Estimates, from a fitted model

compound | ML-estimated lattice constant a [angstroms]
CuNi4Sb (F-43m): 5.81
RhAlMn2 (F-43m): 5.80
MnSm2S4 (Fd-3m): 11.1
Fe3Si0.92P0.08 (I-4): 6.8
Co3W3C0.95N0.05 (Fd-3m): 11.9
Sn2FeHf6Na2N12 (P-31m): 5.69
SnCuPr (P63/mmc): 4.50
Ag3P6Sn5 (I-43m): 10.4